Estimated by a model fitted to DFT

{"compound": "4H-SiC", "space_group": "P63mc", "system": "Si on C's site next to a vacancy of Si", "method": "estimated HSE06", "remark": "shallow levels aren't counted", "transition level above valence band (-1/-2) [eV]": 2.34}
{"compound": "alpha-GaN", "system": "W_Ga-Y_Ga complex", "method": "surrogate HSE06", "remark": "shallow levels aren't counted", "transition level above valence band (+3/+2) [eV]": 1.22}
{"compound": "ferroelectric orthorhombic HfO2", "system": "Ca_Hf-Se_O pair", "method": "ML-estimated HSE06", "remark": "shallow levels aren't counted", "ε(0/-2) − E_V [eV]": 2.32}